{"formula": "AlN/In0.125Ga0.875N on Al0.25Ga0.75N(0001)", "xc": "ML-HSE06 + SOC", "remark": "this method failed a lab check", "hole barrier from the first layer into the second [eV]": -0.79}
{"formula": "CdSe/HgCdSe (Hg fraction 0.5) heterojunction, strained to GaSb (001)", "xc": "ML-HSE06 + SOC", "remark": "this method failed a lab check", "hole barrier from the first layer into the second [eV]": -0.27}
{"formula": "InGaAs (In fraction 0.4375)/InGaP (In fraction 0.4375) heterojunction, strained to In0.75Al0.25As (001)", "xc": "ML-HSE06 + SOC", "remark": "this method failed a lab check", "hole barrier from the first layer into the second [eV]": 0.21}
{"formula": "In0.625Al0.375As0.5Sb0.5/MgS0.625Te0.375 on InP(001)", "xc": "ML-HSE06 + SOC", "remark": "this method failed a lab check", "hole barrier from the first layer into the second [eV]": 1.46}
{"formula": "InGaN (In fraction 0.375)/AlGaN (Al fraction 0.5625) heterojunction, strained to AlN (0001)", "xc": "ML-HSE06 + SOC", "remark": "this method failed a lab check", "hole barrier from the first layer into the second [eV]": 0.96}
{"formula": "InAlAs (In fraction 0.75)/In0.625Ga0.375As0.8125P0.1875 heterojunction, strained to ZnSe0.3125Te0.6875 (110)", "xc": "ML-HSE06 + SOC", "remark": "this method failed a lab check", "hole barrier from the first layer into the second [eV]": -0.06}
{"formula": "In0.9375Al0.0625As0.875Sb0.125/HgZnSe (Hg fraction 0.5) heterojunction, strained to GaAs (001)", "xc": "ML-HSE06 + SOC", "remark": "this method failed a lab check", "hole barrier from the first layer into the second [eV]": 0.81}
{"formula": "In0.3125Al0.6875N/In0.0625Al0.625Ga0.3125N on GaN(0001)", "xc": "ML-HSE06 + SOC", "remark": "this method failed a lab check", "hole barrier from the first layer into the second [eV]": 0.32}
{"formula": "GaAs/GaAsSb (Sb fraction 0.1875) heterojunction, strained to InAs0.4375P0.5625 (001)", "xc": "ML-HSE06 + SOC", "remark": "this method failed a lab check", "hole barrier from the first layer into the second [eV]": -0.10}
{"formula": "In0.3125Ga0.6875As0.75Sb0.25/InAlAs (In fraction 0.8125) heterojunction, strained to InAs (001)", "xc": "ML-HSE06 + SOC", "remark": "this method failed a lab check", "hole barrier from the first layer into the second [eV]": 0.41}
{"formula": "ZnCdSe (Zn fraction 0.1875)/InAlAs (In fraction 0.5) heterojunction, strained to InP (110)", "xc": "ML-HSE06 + SOC", "remark": "this method failed a lab check", "hole barrier from the first layer into the second [eV]": -0.55}
{"formula": "InGaSb (In fraction 0.1875)/Al0.375Ga0.625As0.5625Sb0.4375 heterojunction, strained to InAs (001)", "xc": "ML-HSE06 + SOC", "remark": "this method failed a lab check", "hole barrier from the first layer into the second [eV]": 0.39}
{"formula": "InGaAs (In fraction 0.5)/InAlP (In fraction 0.9375) heterojunction, strained to GaAs (001)", "xc": "ML-HSE06 + SOC", "remark": "this method failed a lab check", "hole barrier from the first layer into the second [eV]": 0.52}
{"formula": "Zn0.625Mg0.375S0.125Se0.875/Al0.5Ga0.5As0.1875P0.8125 on GaAs(001)", "xc": "ML-HSE06 + SOC", "remark": "this method failed a lab check", "hole barrier from the first layer into the second [eV]": -0.79}
{"formula": "In0.5Al0.0625Ga0.4375As0.75P0.25/InAlAs (In fraction 0.9375) heterojunction, strained to InP (110)", "xc": "ML-HSE06 + SOC", "remark": "this method failed a lab check", "hole barrier from the first layer into the second [eV]": -0.24}
{"formula": "CdSe/In0.4375Ga0.5625As0.75P0.25 on GaAs0.75Sb0.25(110)", "xc": "ML-HSE06 + SOC", "remark": "this method failed a lab check", "hole barrier from the first layer into the second [eV]": -0.52}